Surrogate-model predictions

- monoclinic HfO2 [P21/c], Li on Hf's site next to Mn on Hf's site: ML-estimated HSE06 (remark: shallow levels aren't counted) double acceptor level (-/2-) above Ev 1.75 eV